Machine-learning estimates, not calculations

At the ML-HSE06 hybrid DFT level, a vacant strontium site paired with a substitutional gallium impurity at the strontium site in antiferrodistortive strontium titanate (remark: shallow levels aren't counted) shows a (+/-) charge transition level above the VBM of 0.64 eV.
At the ML-estimated HSE06 hybrid DFT level, a substitutional tantalum impurity at the tungsten site paired with a substitutional silicon impurity at the tungsten site in 2H-tungsten diselenide (remark: shallow levels aren't counted) shows a (0/-) charge transition level above the VBM of 0.07 eV.
At the ML-r2SCAN meta-GGA level, interstitial tantalum diffusion in ordered ferroelectric Hf0.5Zr0.5O2 (Pc) (+5 charge state) shows a migration barrier of 2.46 eV.
At the estimated HSE06 hybrid DFT level, a substitutional zinc impurity at the carbon site paired with a substitutional hafnium impurity at the carbon site in 4H-silicon carbide (remark: shallow levels aren't counted) shows a (+/0) charge transition level below the CBM of 1.93 eV.
According to surrogate HSE06 hybrid DFT, the beryllium interstitial paired with a vacant oxygen site in baddeleyite (zirconia) has a pairing energy (energy released on pairing) for Va_O[0] + Be_i[2+] ⇌ (Va_O–Be_i)[2+] of 1.29 eV.
At the surrogate HSE06 hybrid DFT level, the beryllium interstitial paired with a vacant gallium site in monoclinic gallium oxide shows a pairing energy (energy released on pairing) for Va_Ga[3-] + Be_i[2+] ⇌ (Va_Ga–Be_i)[-] of 4.29 eV.
At the estimated HSE06 hybrid DFT level, a substitutional magnesium impurity at the indium site paired with a substitutional gallium impurity at the indium site in zinc-blende indium phosphide shows a pairing energy (energy released on pairing) for Ga_In[0] + Mg_In[-] ⇌ (Ga_In–Mg_In)[-] of -0.01 eV.
At the estimated HSE06 hybrid DFT level, a substitutional fluorine impurity at the oxygen site paired with a substitutional beryllium impurity at the germanium site in hexagonal germanium dioxide shows a pairing energy (energy released on pairing) for Be_Ge[0] + F_O[+] ⇌ (Be_Ge–F_O)[+] of 1.28 eV.
At the surrogate HSE06 hybrid DFT level, a nitrogen interstitial paired with a substitutional carbon impurity at the nitrogen site in wurtzite gallium nitride (P6_3mc) (remark: shallow levels aren't counted) shows a (0/-) charge transition level below the CBM of 0.22 eV.
According to ML-r2SCAN meta-GGA, Mn migration by the interstitial mechanism in SnO (P4/nmm) (tetragonal, charge +3) has a migration barrier of 0.71 eV.
According to estimated HSE06 hybrid DFT, a substitutional molybdenum impurity at the beryllium site paired with a substitutional carbon impurity at the oxygen site in wurtzite beryllium oxide (remark: shallow levels aren't counted) has a (2+/+) charge transition level above the VBM of 2 eV.
At the ML-estimated HSE06 hybrid DFT level, diffusion of carbon-site sulfur via carbon vacancies in diamond-cubic carbon (Fd-3m) (+2 charge state) shows a migration barrier of 8.6 eV.